# Properties predicted by machine learning for known or invented materials

P4ZnInAl2 [R-3m] by ML-r²SCAN → C13 44 GPa
HfIr2 [C2/m] by ML-r²SCAN → C13 188 GPa
Si3O2F4 [P42/mnm] by ML-r²SCAN+U → C13 21 GPa
Rh2Pd6Mg [Cmmm] by ML-r²SCAN → C13 136 GPa
SbAs [C2/m] by ML-r²SCAN+rVV10 → C13 16 GPa
AuAlSbF6 [P3] by ML-r²SCAN+U+rVV10 and HSE06 → C13 18 GPa
Th4ScMo2N7 [R-3m] by ML-r²SCAN → C13 139 GPa
Zn5TaN5 [Pbcm] by ML-r²SCAN → C13 99 GPa
CaZr3Ni3As5 [Pmm2] by ML-r²SCAN → C13 71 GPa
Cs3BaSr3TaO8 [Pmn21] by ML-r²SCAN → C13 37 GPa
Ba2In4Pd3Hf [R-3] by ML-r²SCAN → C13 48 GPa
La2Fe9Al8 [R-3m] by ML-r²SCAN → C13 43 GPa
La5Ni2Si3 [Cmcm] by ML-r²SCAN → C13 45 GPa
Nb6IrGa5 [Immm] by ML-r²SCAN → C13 128 GPa
Nb3In2Ga16Mo15 [P4/mmm] by ML-r²SCAN → C13 118 GPa
Hf14Fe14AgSn7Pt4 [Cmmm] by ML-r²SCAN → C13 105 GPa
Y4Zn4Mg [C2/m] by ML-r²SCAN → C13 42 GPa
Nd2Ti18Bi9As [P-6] by ML-r²SCAN → C13 54 GPa
P2GaTe [I41/amd] by ML-r²SCAN+rVV10 → C13 22 GPa
CaBi4Br2 [C2/m] by ML-r²SCAN+rVV10 → C13 12 GPa
Y2HfRh3Au3 [Cm] by ML-r²SCAN → C13 113 GPa
TbAu6Zn6 [Immm] by ML-r²SCAN → C13 96 GPa
YSc4Zn7In3 [P4/nmm] by ML-r²SCAN → C13 56 GPa
Rb4FeCo6O12 [P63/mmc] by ML-r²SCAN+U+rVV10 → C13 42 GPa
ordered Hg0.5Zn0.5S [Pna21] by ML-r²SCAN+rVV10 → C13 49 GPa
Ag2NiSiS4 [I-42m] by ML-r²SCAN → C13 59 GPa
La2Mn2CrIr6O14 [P-3m1] by ML-r²SCAN → C13 128 GPa
NiSnBaS4 [Imma] by ML-r²SCAN → C13 45 GPa
La3YSb4 [Cmmm] by ML-r²SCAN+rVV10 → C13 43 GPa
C13H13AgN2O2W [P-1] by ML-r²SCAN+rVV10 → C13 10 GPa
CaSr2Al2Sb4 [C2/m] by ML-r²SCAN+rVV10 → C13 23 GPa
Rb3LiLa18U2Ag3Te21 [P-1] by ML-r²SCAN+rVV10 → C13 30 GPa